Machine-learning estimates, not calculations

## 4H-SiC, Sn_Si-N_i complex
estimated HSE06 results
binding energy evaluated at the valence band's top: -0.07 eV